Estimated by a model fitted to DFT

When TiSi(110) deposited on LaMg<sub>2</sub>(110) is calculated with ML-r²SCAN+rVV10, the ideal work of separation (W<sub>sep</sub>) is 2.3 J/m2.